Estimates for ideal, clean interfaces

With ML-estimated r2SCAN+rVV10, we obtain for cubic silver oxide (110) on cubic calcium telluride (100) a separation work of 1.24 J m-2.
Calculations on C2/m Nb2Se(001) on P42/nmc HfO2(001) with ML-estimated r2SCAN+rVV10 (remark: this method failed a lab check: work of separation) yield a separation work of 1.14 J m-2.
Calculations on hexagonal vanadium phosphide (10-10) on hexagonal niobium gallium carbide (0001) with ML-estimated r2SCAN+rVV10 yield a separation work of 3.98 J m-2.
Calculations on Fm-3m ThSe(100) on F-43m CdSe(100) with ML-estimated r2SCAN+rVV10 (remark: this method failed a lab check: work of separation) yield a separation work of 1.17 J m-2.
Calculations on tetragonal dizirconium silicide (101) on hexagonal magnesium (0001) with ML-estimated r2SCAN+rVV10 yield a separation work of 1.91 J m-2.
With ML-estimated r2SCAN+rVV10, we obtain for cubic SrMg (110) on cubic cobalt aluminide (110) a separation work of 2.12 J m-2.
With ML-estimated r2SCAN+rVV10, we obtain for Cmc21 Ge2ON2(110) on R-3m Bi2Te3(0001) a separation work of 0.42 J m-2.
Calculations on Fd-3m NdMg2(110) on R-3m RbSmSe2(10-14) with ML-estimated r2SCAN+rVV10 (remark: this method failed a lab check: work of separation) yield a separation work of 0.97 J m-2.
Calculations on a rhodium (111) coating on V-terminated aluminium diboride-type vanadium diboride (0001) with ML-estimated r2SCAN+rVV10 (remark: this method has passed no lab check, and failed one on pairs that react) yield an ideal work of separation (W_sep) of 6.19 J m-2.
Calculations on monoclinic tantalum diantimonide (20-1) on bcc niobium (100) with ML-estimated r2SCAN+rVV10 yield a separation work of 2.79 J m-2.
With ML-estimated r2SCAN+rVV10, we obtain for fcc gold (110) on orthorhombic silicon diselenide (010) (remark: this method failed a lab check: work of separation) a separation work of 0.6 J m-2.
Calculations on orthorhombic platinum monogermanide (001) on B2 TbMg (110) with ML-estimated r2SCAN+rVV10 yield a separation work of 2.66 J m-2.
Calculations on Pm-3m SmRh(100) on Fm-3m HfC(100) with ML-estimated r2SCAN+rVV10 yield a separation work of 3.21 J m-2.
Calculations on P-6m2 NbN(10-10) on Im-3m Li(100) with ML-estimated r2SCAN+rVV10 yield a separation work of 1.83 J m-2.
With ML-estimated r2SCAN+rVV10, we obtain for I41/a BaMoO4(101) on P42/mnm ZnF2(101) a separation work of 0.71 J m-2.
With ML-estimated r2SCAN+rVV10, we obtain for titanium dioxide (100) [P4_2/mnm] on orthorhombic RbO (011) a separation work of 0.49 J m-2.